Surrogate-model predictions

Calculations on phosphorus at a hafnium site paired with a vacancy on the oxygen site in monoclinic HfO2 with surrogate HSE06 (remark: shallow levels aren't counted) yield a E(+1/0) − E_VBM of 4.06 eV.
With estimated HSE06 hybrid DFT, we obtain for a pair made of an interstitial vanadium atom and a chlorine atom occupying a carbon lattice site in 4H-CSi (P6$_3$mc) (remark: shallow levels aren't counted) a (5+/4+) defect level above the top of the valence band of 0.38 eV.